Approximate values: calculated results with some random noise added.

Density functional theory with approximate r²SCAN puts the site-energy difference ΔE (In0.5Ga0.5P interior − GaAs interior) for Be replacing Ga or In at the interface of In0.5Ga0.5P grown on GaAs(001) (1.56×10¹⁴ cm⁻²) at about 0.25 eV.
Evaluating the E(impurity in Si0.75Ge0.25) − E(impurity in Si) for B substituting for Ge or Si at the Si0.75Ge0.25/Si(110) heterointerface (1.19×10¹⁴ cm⁻²) (remark: the alloy is an ordered stand-in) with approximate r²SCAN gives -0.14 eV.
The approximate HSE06 prediction for the site-energy difference ΔE (In0.5Ga0.5P interior − GaAs interior) of Si replacing Ga or In at the interface of In0.5Ga0.5P grown on GaAs(001) (1.56×10¹⁴ cm⁻²) is -0.13 eV.
[approximate HSE06] The site-energy difference ΔE (AlAs interior − GaAs interior) for AlAs on GaAs(001) with Cu incorporated interstitially at the interface (1.56×10¹⁴ cm⁻²) is -0.2 eV.
What does approximate r²SCAN give for the solute energy difference (germanium interior minus silicon interior) of Al_Ge or Al_Si at the Ge/Si(001) interface (1.69×10¹⁴ cm⁻²)? about -0.69 eV.
With approximate r²SCAN, the E(impurity in Si0.75Ge0.25) − E(impurity in Si) for Bi substituting for Ge or Si at the Si0.75Ge0.25/Si(110) heterointerface (1.19×10¹⁴ cm⁻²) (remark: the alloy is an ordered stand-in) is 0.1 eV.
